{"compound": "Cs2MgFe(CN)6 (cesium magnesium ferrocyanide)", "space_group": "Fm-3m", "method": "ML-DD-r2SCANH with spin-orbit coupling", "energy by which the lowest direct gap exceeds the band gap with the DD-r2SCANH functional [eV]": 0.110}
{"compound": "InSrAlSe3", "space_group": "Cm", "method": "ML-DD-r2SCANH with spin-orbit coupling", "energy by which the lowest direct gap exceeds the band gap with the DD-r2SCANH functional [eV]": 0.233}
{"compound": "Ga4Lu2O9", "space_group": "C2/m", "method": "ML-DD-r2SCANH with spin-orbit coupling", "energy by which the lowest direct gap exceeds the band gap with the DD-r2SCANH functional [eV]": 0.014}
{"compound": "SrGd2ZrGe4O14", "space_group": "C2", "method": "ML-DD-r2SCANH with spin-orbit coupling", "energy by which the lowest direct gap exceeds the band gap with the DD-r2SCANH functional [eV]": 0.017}
{"compound": "BaGaO2F", "space_group": "C2/m", "method": "ML-DD-r2SCANH with spin-orbit coupling", "energy by which the lowest direct gap exceeds the band gap with the DD-r2SCANH functional [eV]": 0.038}
{"compound": "MgSiO3 (magnesium metasilicate)", "space_group": "C2/m", "method": "ML-DD-r2SCANH", "energy by which the lowest direct gap exceeds the band gap with the DD-r2SCANH functional [eV]": 0.043}
{"compound": "K14EuSnS23", "space_group": "P-1", "method": "ML-DD-r2SCANH with spin-orbit coupling", "energy by which the lowest direct gap exceeds the band gap with the DD-r2SCANH functional [eV]": 0.021}
{"compound": "PbAcO2Cl", "space_group": "I4mm", "method": "ML-DD-r2SCANH with spin-orbit coupling", "energy by which the lowest direct gap exceeds the band gap with the DD-r2SCANH functional [eV]": 0.211}
{"compound": "LiGaSnGeO6", "space_group": "Cm", "method": "ML-DD-r2SCANH with spin-orbit coupling", "energy by which the lowest direct gap exceeds the band gap with the DD-r2SCANH functional [eV]": 0.078}
{"compound": "In4GeAs2Se", "space_group": "I-42m", "method": "ML-DD-r2SCANH with spin-orbit coupling", "energy by which the lowest direct gap exceeds the band gap with the DD-r2SCANH functional [eV]": 0.003}
{"compound": "Li3Hg3Ge2As3S14", "space_group": "Imm2", "method": "ML-DD-r2SCANH with spin-orbit coupling", "energy by which the lowest direct gap exceeds the band gap with the DD-r2SCANH functional [eV]": 0.060}
{"compound": "LiGdTe2O8", "space_group": "P21", "method": "ML-DD-r2SCANH with spin-orbit coupling", "energy by which the lowest direct gap exceeds the band gap with the DD-r2SCANH functional [eV]": 0.031}
{"compound": "PoSe2", "space_group": "R-3m", "method": "ML-DD-r2SCANH with spin-orbit coupling", "energy by which the lowest direct gap exceeds the band gap with the DD-r2SCANH functional [eV]": 0.019}
{"compound": "BaIn2Se4", "space_group": "Cccm", "method": "ML-DD-r2SCANH with spin-orbit coupling", "energy by which the lowest direct gap exceeds the band gap with the DD-r2SCANH functional [eV]": 0.044}
{"compound": "HfTiSe4O16", "space_group": "I-4", "method": "ML-DD-r2SCANH with spin-orbit coupling", "energy by which the lowest direct gap exceeds the band gap with the DD-r2SCANH functional [eV]": 0.022}
{"compound": "K2CdFe(CN)6", "space_group": "Fm-3m", "method": "ML-DD-r2SCANH with spin-orbit coupling", "energy by which the lowest direct gap exceeds the band gap with the DD-r2SCANH functional [eV]": 0.085}
{"compound": "SrMgSnTe4", "space_group": "P21", "method": "ML-DD-r2SCANH with spin-orbit coupling", "energy by which the lowest direct gap exceeds the band gap with the DD-r2SCANH functional [eV]": 0.214}
{"compound": "CaAlAs3O7", "space_group": "Pc", "method": "ML-DD-r2SCANH", "energy by which the lowest direct gap exceeds the band gap with the DD-r2SCANH functional [eV]": 0.089}
{"compound": "AgZnGaSe3", "space_group": "I4_1md", "method": "ML-DD-r2SCANH with spin-orbit coupling", "energy by which the lowest direct gap exceeds the band gap with the DD-r2SCANH functional [eV]": 0.005}
{"compound": "In2Sb2Te3Se3", "space_group": "Cm", "method": "ML-DD-r2SCANH with spin-orbit coupling", "energy by which the lowest direct gap exceeds the band gap with the DD-r2SCANH functional [eV]": 0.191}
{"compound": "Fr3Cs7AgI2Cl9", "space_group": "P2", "method": "ML-DD-r2SCANH with spin-orbit coupling", "energy by which the lowest direct gap exceeds the band gap with the DD-r2SCANH functional [eV]": 0.039}
{"compound": "Na2Ga2Te3", "space_group": "R32", "method": "ML-DD-r2SCANH with spin-orbit coupling", "energy by which the lowest direct gap exceeds the band gap with the DD-r2SCANH functional [eV]": 0.038}
{"compound": "GaSi2AsTe6", "space_group": "R3", "method": "ML-DD-r2SCANH with spin-orbit coupling", "energy by which the lowest direct gap exceeds the band gap with the DD-r2SCANH functional [eV]": 0.208}
{"compound": "In5GeAs2AuSe12", "space_group": "I222", "method": "ML-DD-r2SCANH with spin-orbit coupling", "energy by which the lowest direct gap exceeds the band gap with the DD-r2SCANH functional [eV]": 0.110}